ML estimates for real and hypothetical materials (not first-principles results):

When actinium indium sulfide (Ac$_3$InS$_6$) (Cmc2$_1$) is calculated with ML-r2SCAN, the ε$_∞$ (r2SCAN) is 5.26.
We ran ML-HSE06 on AlKGeSe$_4$ (I$\bar{4}$) and found that its optical dielectric constant is 4.76.